Rough figures, taken from calculations and perturbed at random

- 4H-silicon carbide (No. 186), silicon-gallium pair (Si_C–Ga_Si): approximate HSE06 (remark: Ga_Si–Si_C can rearrange into a lower defect) (0/-) thermodynamic transition level below the conduction band edge 1.75 eV